Surrogate-model predictions

Calculations on the In_Zr–S_O complex in ordered Hf0.5Zr0.5O2 [Pc, no. 7] (ordered alloy phase) with ML-predicted HSE06 yield an E_bind (positive if bound) for neutral defects of 1.49 eV.
With estimated HSE06, we obtain for the Be_Al–Li_Al complex in alpha-Al2O3 [R-3c, no. 167] an E_bind (positive if bound) for Be_Al^{-1} + Li_Al^{-2} → (Be_Al-Li_Al)^{-3} of -0.94 eV.
With ML-predicted HSE06, we obtain for O on C's site next to interstitial Li in C [Fd-3m] an E_bind (positive if bound) for O_C^{-1} + Li_i^{+1} → (O_C-Li_i)^{0} of 4.07 eV.
With ML-estimated HSE06, we obtain for Hf on In's site next to Sn on In's site in bixbyite In2O3 [Ia-3] an E_bind (positive if bound) for neutral defects of -0.34 eV.
Calculations on the B_Zr–N_O complex in monoclinic ZrO2 [P21/c, no. 14] with surrogate HSE06 yield an E_bind (positive if bound) for neutral defects of 2.54 eV.
With ML-HSE06, we obtain for La on Hf's site next to interstitial H in HfSiO4 [I41/amd] an E_bind (positive if bound) for La_Hf^{+1} + H_i^{+1} → (La_Hf-H_i)^{+2} of -0.11 eV.
Calculations on Mn on Ga's site next to Sn on Ga's site in InGaZnO4 [P2/m] (an ordered alloy) with ML-predicted HSE06 yield an E_bind (positive if bound) for Mn_Ga^{0} + Sn_Ga^{+1} → (Mn_Ga-Sn_Ga)^{+1} of 0.08 eV.
Calculations on the Cu_Ga–Lu_Ga complex in zinc-blende GaAs [F-43m, no. 216] with ML-HSE06 yield an E_bind (positive if bound) for neutral defects of 0.13 eV.
Calculations on the Fe_i–H_i complex in tungstenite (WS2) [P63/mmc, no. 194] with estimated HSE06 yield an E_bind (positive if bound) for Fe_i^{+1} + H_i^{0} → (Fe_i-H_i)^{+1} of 1.28 eV.
With estimated HSE06, we obtain for the Ba_Si–K_i complex in low quartz (SiO2) an E_bind (positive if bound) for Fermi level in the middle of the gap of 2.76 eV.
With surrogate HSE06, we obtain for the In_Zn–P_Zn complex in wurtzite ZnO an E_bind (positive if bound) for In_Zn^{+1} + P_Zn^{+3} → (In_Zn-P_Zn)^{+4} of -1.26 eV.
Calculations on the Ag_Si–Au_Si complex in diamond cubic Si [Fd-3m, no. 227] with ML-predicted HSE06 yield an E_bind (positive if bound) for Ag_Si^{0} + Au_Si^{-1} → (Ag_Si-Au_Si)^{-1} of 1.71 eV.
With surrogate HSE06, we obtain for the Hf_Ca–Mn_Ca complex in fluorite CaF2 an E_bind (positive if bound) for Hf_Ca^{+2} + Mn_Ca^{-1} → (Hf_Ca-Mn_Ca)^{+1} of 1.41 eV.
With surrogate HSE06, we obtain for interstitial hydrogen adjacent to interstitial vanadium in zinc-blende Si0.5Ge0.5 [F-43m, no. 216] (ordered alloy phase) an E_bind (positive if bound) for neutral defects of 1.95 eV.
With surrogate HSE06, we obtain for Te on Ge's site next to interstitial Cl in diamond-cubic Ge [Fd-3m] an E_bind (positive if bound) for Fermi level at the valence band maximum of -0.48 eV.
Calculations on the Nb_B–S_As complex in cubic BAs with ML-HSE06 yield an E_bind (positive if bound) for Nb_B^{0} + S_As^{-1} → (Nb_B-S_As)^{-1} of 1.25 eV.
Calculations on the Cd_Si–O_i complex in β-Si3N4 with estimated HSE06 yield an E_bind (positive if bound) for Cd_Si^{0} + O_i^{0} → (Cd_Si-O_i)^{0} of 0.94 eV.
With ML-estimated HSE06, we obtain for Li on Ga's site next to Sb on Ga's site in wurtzite GaN [P63mc] an E_bind (positive if bound) for Fermi level at the valence band maximum of 0.59 eV.
Calculations on the Sc_C–C_i complex in 4H-SiC with ML-estimated HSE06 yield an E_bind (positive if bound) for Sc_C^{0} + C_i^{0} → (Sc_C-C_i)^{0} of 2.16 eV.
Calculations on B on La's site next to Ge on La's site in hexagonal La2O3 [P-3m1] with ML-HSE06 yield an E_bind (positive if bound) for B_La^{0} + Ge_La^{-1} → (B_La-Ge_La)^{-1} of 0.67 eV.
Calculations on the C_Al–N_i complex in w-AlN with estimated HSE06 yield an E_bind (positive if bound) for C_Al^{+1} + N_i^{+2} → (C_Al-N_i)^{+3} of 1.44 eV.
Calculations on the Na_Ti–C_i complex in anatase (TiO2) with ML-predicted HSE06 yield an E_bind (positive if bound) for Fermi level at the host's own trapped hole's level of -0.04 eV.
With ML-predicted HSE06, we obtain for the Zr_B–Na_i complex in h-BN an E_bind (positive if bound) for neutral defects of 3.05 eV.
Calculations on the B_Hf–Nb_Hf complex in baddeleyite-type HfO2 with ML-HSE06 yield an E_bind (positive if bound) for B_Hf^{-1} + Nb_Hf^{+1} → (B_Hf-Nb_Hf)^{0} of 0.6 eV.